A fitted model's guesses (not simulated directly):

Calculations on the rhodium (111)/yttrium orthoaluminate (100) interface with ML-r2SCAN+rVV10 (remark: this method failed a lab check) yield a reversible work per unit area to separate the interface into two free surfaces of 1.53 J m⁻².
Calculations on orthorhombic Nb5B6 (010) covered by hexagonal LaGa2 (0001) with ML-r2SCAN+rVV10 (remark: this method failed a lab check) yield a work per unit area to separate the interface into two free surfaces of 3.75 J m⁻².
With an ML model of an optimally tuned hybrid with spin-orbit coupling, we obtain for ordered Sr0.5Ca0.5ZrS3 (space group Imm2) a predicted VBM–CBM gap of 2.09 eV.
Calculations on TiPd5Si(102) (space group P4/mmm) with an ML model of the study of adsorption in HSE06+D4 (starting from r2SCAN+rVV10's structures) yield a HSE06+D4 adsorption energy of sulfur of -2.16 eV.
Calculations on PdGa on a cadmium selenide (0001) substrate with ML-DFT (r2SCAN) yield a specific interfacial energy of 0.85 J m⁻².
Calculations on Fm-3m ScSb(100) on I4/mmm BaO2(110) with ML-r2SCAN+rVV10 with HSE06 band edges (remark: this method failed a lab check) yield an electron injection barrier of 0.85 eV.
With ML-DFT (r2SCAN), we obtain for a neutral Pt vacancy in Co3Ni3Pt2 (space group R-3m) (Pt-rich) a defect formation energy of 2.05 eV.
With ML-r2SCAN+rVV10 with HSE06 band edges, we obtain for Sn on the Sb site (Sn_Sb) in SbPO3 (space group P2_1/c) (remark: further charges may be stable) a (+1/0) CTL above the VBM of 1.24 eV.
With ML-DFT (r2SCAN), we obtain for Ga3ReSi8SnP13 (space group P-1) a shear modulus of elasticity of 36.7 GPa.
Calculations on the germanium/GaAs0.75Sb0.25 interface grown on Zn0.8125Cd0.1875S(110) with ML-HSE06+SOC (remark: this method failed a lab check) yield an Ec(GaAs0.75Sb0.25) - Ec(Ge) of 0.05 eV.
Calculations on CaAl2Te4 (space group I422) with ML-hybrid DFT (HSE06) yield an ε∞ of 7.27.
With ML-HSE06+SOC, we obtain for the In0.125Ga0.875As/In0.5625Ga0.4375As interface grown on In0.5625Ga0.4375As(001) (remark: this method failed a lab check) an Ec(In0.5625Ga0.4375As) - Ec(In0.125Ga0.875As) of -0.14 eV.